ML estimates for real and hypothetical materials:

We ran ML-DFT (r2SCAN) on BaCuF₈Mg₂ (space group P-1) and found that its effective mass (holes) is 28 m_0.